Estimated by a model fitted to DFT

| compound | space group | system | functional | remark | transition level above valence band (+5/+4) [eV] |
|---|---|---|---|---|---|
| α-Al2O3 | R-3c | first-neighbour pair formed by the P_O substitutional defect and Mn at a site normally held by Al | surrogate HSE06 | shallow levels aren't counted | 0.2 |